formula, space group, case, theory, remark, result
Al0.5Ge0.5Ox glass, -, -, an ML model of a learned potential, -, density ρ 3.31 g/cc
(110) orthorhombic AgAu6Sb surface, "Fmmm, orthorhombic", -, ML-r²SCAN, -, electron work function 4.82 eV
(113) triclinic Mg2(HF2)(NbF6)F2 surface, "P-1, triclinic", from the bulk band edges, ML-HSE, -, ionization potential (IP) 11.49 eV
In0.8125Al0.125Ga0.0625As/In0.25Al0.75As0.1875Sb0.8125 heterostructure grown on AlSb(110), -, -, ML-HSE06 + SOC, this method failed a lab check, VBO (first layer relative to the second layer) -0.20 eV